Estimates for ideal, clean interfaces

formula, method, remark, result
C15 LuIr₂(100)/hexagonal Hf(0001) interface, ML-estimated r2SCAN+rVV10, -, interface separation energy 4.76 J m⁻²
fcc Co(100)/cubic Cs₂TeBr₆(100) interface, ML-estimated r2SCAN+rVV10, this method failed a lab check: work of separation, interface separation energy 0.4 J m⁻²
CuAu(101) bonded to Si-ended V₃Si(111), ML-estimated r2SCAN+rVV10, "this method has passed no lab check, and failed one on pairs that react", work of interfacial separation per unit area 3.13 J m⁻²
hexagonal Pt₂B(0001)/trigonal SiTe₂(0001) interface, ML-estimated r2SCAN+rVV10, -, interface separation energy 1.48 J m⁻²